Rough figures, taken from calculations and perturbed at random

Calculations on Au on interstitial sites, q = +1 in litharge-type SnO with approximate HSE06 yield a migration barrier (within the (0 0 1) plane) of 0.13 eV.

Calculations on vacancy-mediated C diffusion in Ge [Fd-3m] (diamond-cubic, on Ge's site, paired with a vacancy of Ge, charge 0) with approximate HSE06 (remark: The final single points moved r2SCAN's barrier by -0.16 eV, so it depends on the k-points, or on which electronic state a run finds; At the lowest form or the saddle a carrier is only weakly bound, and spreads over much of the supercell) yield a migration barrier (in all three dimensions) of 1.58 eV.

With approximate HSE06, we obtain for C on interstitial sites with charge +4 in TiO2 (anatase) a rate-limiting migration barrier (in all three dimensions) of 1 eV.

With approximate r2SCAN, we obtain for the +3 state of diffusing Hf interstitials in SrTiO3 (tetragonal, unpaired electrons: 1) a migration barrier (in all three dimensions) of 2.54 eV.

With approximate r²SCAN, we obtain for vanadium migration by the interstitial mechanism in MoS2 [P63/mmc] (bulk 2H, charge +2, unpaired electrons: 3) (remark: r2SCAN's barrier changed by -0.14 eV from the smaller supercell to the larger, so it may not be converged in the cell's size) a migration barrier in the (0 0 1) plane of 1.34 eV.

Calculations on vacancy-mediated Bi diffusion in Si [Fd-3m] (diamond-cubic, on Si's site, paired with a vacancy of Si, charge -1, unpaired electrons: 2) with approximate r2SCAN (remark: If the spin changes on the way, to 0 unpaired electrons, the barrier in r2SCAN could be as low as 1.65 eV; If the spin changes on the way, to 0 unpaired electrons, the barrier in HSE06 could be as low as 1.52 eV) yield a migration energy (in all three dimensions) of 1.89 eV.

Calculations on Pt(i)^+2 in In2O3 (bixbyite) with approximate r2SCAN (remark: r2SCAN's barrier changed by +0.32 eV from the smaller supercell to the larger, so it may not be converged in the cell's size) yield an activation energy for migration (in all three dimensions) of 1.46 eV.

Calculations on Ca_int [+2] in Al2O3 (corundum) with approximate HSE06 yield an energy barrier for diffusion (excluding formation) (in all three dimensions) of 2.68 eV.

Calculations on Zn(i) with charge +2 in orthorhombic YF3 with approximate HSE06 yield a kinetic barrier to long-range diffusion (along [0 1 0]) of 1.56 eV.

With approximate HSE06, we obtain for diffusing Sn interstitials in the +2 charge state in GaAs [F-43m] (zinc-blende) a migration energy (in all three dimensions) of 1.39 eV.

Calculations on the interstitial Cl atom in charge state -1 in BN (zinc-blende) with approximate HSE06 (remark: The final single points moved r2SCAN's barrier by +0.13 eV, so it depends on the k-points, or on which electronic state a run finds; At the highest saddle the closed shell isn't the lowest electronic state; If the spin changes on the way, to 2 unpaired electrons, the barrier in r2SCAN in the smaller cell could be as low as 2.69 eV) yield a hopping barrier for long-range diffusion (in all three dimensions) of 3.03 eV.

Calculations on mobile interstitial Al carrying total charge +1 in C (diamond-cubic) with approximate HSE06 yield a rate-limiting migration barrier (in all three dimensions) of 0.73 eV.

With approximate r2SCAN, we obtain for migration of interstitial Zr in InGaAs2 [P-4m2] (ordered zinc-blende, charge +2) a long-range migration barrier (within the (0 0 1) plane) of 1.24 eV.

Calculations on Ga_i in charge state +3 in LaAlO3 (rhombohedral) with approximate HSE06 yield an activation energy for migration (along [1 2 -1]) of 0.42 eV.

Calculations on Mn migration by the interstitial mechanism in SiGe [F-43m] (ordered zinc-blende, charge 0, unpaired electrons: 3) with approximate HSE06 yield a long-range migration barrier (in all three dimensions) of 0.73 eV.

Calculations on Cl_i in the +1 charge state in monoclinic ZrO2 with approximate r2SCAN (remark: The r2SCAN search in 96 sites also met a path whose top is at only about 1.2 eV) yield a migration barrier (within the (1 0 0) plane) of 1.84 eV.

Calculations on the +2 state of Be in interstitial configuration in La2O3 [P-3m1] (hexagonal) with approximate r2SCAN (remark: The lowest form's or the saddle's largest moves, in the smaller cell and then in HSE06, add up to over 0.8 Å, so HSE06's value is less sure) yield an energy barrier for diffusion (excluding formation) (within the (0 0 1) plane) of 0.22 eV.

With approximate r2SCAN, we obtain for vacancy-mediated Ga_In (V_In partner) carrying total charge -3 in zinc-blende InP an activation energy for migration (in all three dimensions) of 2.22 eV.

With approximate r2SCAN, we obtain for F atom at an interstitial site in Ti [P63/mmc] (hcp) a migration barrier (in all three dimensions) of 1.56 eV.

With approximate r2SCAN, we obtain for Ga_int, q = +1 in SiC (4H) a migration barrier (within the (0 0 1) plane) of 2.09 eV.

Calculations on the 0 state of mobile interstitial N in bulk 2H-WSe2 (unpaired electrons: 1) with approximate r2SCAN yield a diffusion barrier (within the (0 0 1) plane) of 2.46 eV.

Calculations on vanadium migration by the interstitial mechanism in BAs [F-43m] (zinc-blende, charge +1, unpaired electrons: 2) with approximate r²SCAN yield an energy barrier for three-dimensional migration of 2.9 eV.

With approximate r2SCAN, we obtain for Co_Ir with a neighbouring V_Ir in Ir (fcc) a rate-limiting migration barrier (in all three dimensions) of 2.24 eV.

Calculations on interstitially diffusing F in the -1 charge state in rutile SnO2 with approximate r2SCAN yield a migration enthalpy (along [0 0 1]) of 0.1 eV.